All values below are estimates from a machine-learned model of what the named method would give, not calculations or measurements. Some random noise has been added.

Method: ML-predicted r2SCAN+rVV10; property: relaxed work of separation (cost per unit area of detaching the film, with the impurity on the more favourable face); structure: rutile-type GeO2(110) covered first with H at a dose of 1.1e15 cm^-2 and then with Cr(110) (remark: this method failed a lab check: a work of adhesion's change between two substrates); value: 0.96 J/m2.
In the ML-predicted r2SCAN description of an interstitial Ti atom at the Ge(110) face beneath a layer of GdSi (FeB type) (remark: an idealized interface), the interface segregation energy is about -3.7 eV.
ML-predicted r2SCAN puts the segregation energy (negative when the best interface site is more stable than a site inside the semiconductor) for N at an interstitial site in the interfacial region of Li (bcc)/Ge(110) (remark: an idealized interface) at -2.8 eV.
In ML-predicted HSE06, the binding energy (separated minus paired, all defects neutral) associated with a single Mn atom replacing Ti and a single La atom replacing Ti side by side in TiO2 (I41/amd) is about 1.2 eV.
ML-predicted HSE06 puts the binding energy of the added interstitial for a vacancy with four Al on neighbouring lattice sites in Ge (Fd-3m) with one Al atom in an interstitial position attached (remark: all defects neutral) at 2.98 eV.
Next is an interface between NiGe and Si(111) containing a single Hf interstitial (remark: an idealized interface), where ML-predicted r2SCAN puts the segregation energy (dopant energy at the best interface site minus that inside the semiconductor) at -1.9 eV.
At the ML-predicted r2SCAN level, the segregation energy for one Al atom in place of a host Si atom at the interface of ZrAs on Si(111) (remark: an idealized interface) is -1.0 eV.
